Read every value below as a machine-learned estimate of what the stated method would give, not as a calculation or measurement. Some random noise has been added.

With exchange and correlation described by estimated HSE06, the binding energy (neutral pair relative to its separate neutral parts, positive if bound) for interstitial Zn with the Ca-on-Si substitution as its nearest neighbour in SiGe, ordered as zinc blende (the real alloy is random) is 2.88 eV.
Here the defect-pair binding energy for the nearest-neighbour pair of one Ru atom in place of a host Ge atom and one Y atom in place of a host Ge atom in SiGe, ordered as zinc blende (the real alloy is random) (remark: all defects neutral) is given by estimated HSE06 as 0.70 eV.
With exchange and correlation described by estimated HSE06, the pair dissociation energy (energy needed to split the neutral pair into isolated neutral defects) for one Mn atom in an interstitial position in the first coordination shell of substitutional Mn on the Si site in silicon is 2.3 eV.
For reference, the estimated HSE06 binding energy for substitutional Na on the Si site directly beside a single Ca atom replacing Si in silicon (remark: all defects neutral) is about 2.8 eV.
Turning to Ba at a site normally held by Si with the Hf_i defect as its nearest neighbour in Si, the estimated HSE06 binding energy (drop in energy from two distant neutral defects to one neutral pair) amounts to about 3.0 eV.
Next is a cluster of one Sb and one Al substituted next to a vacancy in germanium, where estimated HSE06 puts the overall cluster binding energy (all species neutral, positive when more stable than the fully separated parts) at 2.40 eV.
Result for one Hf atom in an interstitial position bound to a complex of one vacancy and three P on adjoining lattice sites in Si (Fd-3m), estimated HSE06 level, interstitial trapping energy (energy before capture minus energy after, neutral charge states throughout): 3.0 eV.
Here the pairing energy (isolated neutral defects minus neutral pair, positive if bound) for Au at a site normally held by Ge with the Zr_Ge substitutional defect as its nearest neighbour in germanium is given by estimated HSE06 as 0.9 eV.
Next is SiGe, ordered as zinc blende (the real alloy is random) containing a single Ni atom replacing Ge and one Co atom in an interstitial position as nearest neighbours, where estimated HSE06 puts the binding energy (cost of moving the two defects far apart, all species neutral) at 1.5 eV.
Checked the estimated HSE06 trap binding energy (last interstitial only, all species neutral, positive if trapped) for the complex formed when an extra Ni atom between lattice sites joins a dopant-vacancy complex of composition NV in silicon and got 2.93 eV.
Estimated HSE06 puts the binding energy of the added interstitial for the complex formed when vanadium at an interstitial site joins a complex of one vacancy and two Bi on adjoining lattice sites in silicon (remark: all defects neutral) at 2.2 eV.
Modelling the dopant-decorated vacancy Te2Zn2V in Si (remark: all defects neutral) with estimated HSE06, one finds that the total binding energy is 9.63 eV.
The estimated HSE06 value of the neutral-pair binding energy for silicon containing the Ru_i defect and one Al atom in place of a host Si atom as nearest neighbours is 1.5 eV.
System: Al substituting for Si in the first coordination shell of one Na atom in place of a host Si atom in silicon (remark: all defects neutral); functional: estimated HSE06; pairwise binding energy: 0.8 eV.
The estimated HSE06 prediction for the neutral-interstitial binding energy of a monovacancy with two B substituted in its first shell in silicon with the Au_i defect attached is 5.2 eV.
Next is a pair of adjacent defects in germanium comprising Ba substituting for Ge and one As atom in place of a host Ge atom, where estimated HSE06 puts the neutral complex binding energy at 1.8 eV.
Estimated HSE06 pair stabilization energy (energy saved by combining two neutral defects into a neutral complex) for the nearest-neighbour configuration of interstitial H and the Cu-on-Si substitution in SiGe, ordered as zinc blende (the real alloy is random): about 1.6 eV.
The table lists the estimated HSE06 total binding energy (energy released on assembling the neutral cluster from isolated neutral defects) for a monovacancy with four S substituted in its first shell in Ge as about 8.4 eV.
